Estimates for ideal, clean interfaces

Ga2AsP (100) [zincblende (110)] on a gadolinium tantalate (001) substrate by ML-estimated r2SCAN+rVV10 → work per unit area to separate the interface into two free surfaces 0.66 J m-2